Approximate values from a learned model for real and hypothetical materials:

* trigonal ordered Cs1.5Na0.5MoO4 [#164], (01-11) facet: ML-r2SCAN+rVV10 VBM depth below vacuum 5.5 eV
* SrZn2Ga2 [I4/mmm]: ML-r2SCAN meta-GGA plasma energy ħω_p 6.3 eV
* monoclinic AlMoO3 [#11]: ML-r2SCAN+rVV10 orientation-averaged linear expansion coefficient α(300 K) 4 ppm/K
* NaTaO3/La0.5Bi0.5ScO3 on SrTiO3(001): an ML model of a dielectric-dependent hybrid+SOC (remark: this method failed a lab check) barrier height for holes going from NaTaO3 to La0.5Bi0.5ScO3 -1.1 eV
* tetragonal SmRu2Al2 [#139]: ML-r2SCAN meta-GGA bulk elastic modulus 124 GPa
* Mg8Mn8O23 [I41/amd]: ML-r2SCAN+U enthalpy of formation -2.4 eV per atom
* CsTlCeBr6 [P-31c], (11-22) surface: ML-RPBE CH3 adsorption energy (RPBE) 1.1 eV
* a-In–Sb–Se (5 at.% In, 39 at.% Sb and 56 at.% Se): ML-r2SCAN meta-GGA (remark: a learned potential made the glass) ε_s 30